ML estimates for real and hypothetical materials (not simulated directly).

compound & symmetry & functional & effective longitudinal optical phonon frequency [meV] \\
\hline
monoclinic FeSF & C2/m, No. 12 & ML-r²SCAN+rVV10 and r²SCAN & 44.2 \\
orthorhombic Sc$_{2}$GaSbO$_{7}$ & Imma, No. 74 & ML-DFT (r2SCAN) & 67.0 \\
monoclinic Ca$_{3}$O$_{4}$ & P2$_{1}$/c, No. 14 & ML-r²SCAN+rVV10 and r²SCAN & 61.2 \\
cubic Ca$_{2}$FeH$_{6}$ & Fm$\bar{3}$m, No. 225 & ML-DFT (r2SCAN) & 50.6 \\
trigonal KAgThF$_{6}$ & P$\bar{3}$, No. 147 & ML-DFT (r2SCAN) & 40.1 \\
orthorhombic SrTbAgSe$_{3}$ & Cmcm, No. 63 & ML-r²SCAN+rVV10 and r²SCAN & 22.1 \\
Ag2In2S3Se & P63/mmc & ML-r²SCAN+rVV10 and r²SCAN & 28.4 \\
orthorhombic Ca$_{3}$BiP$_{3}$ & Pnma, No. 62 & ML-DFT (r2SCAN) & 30.9 \\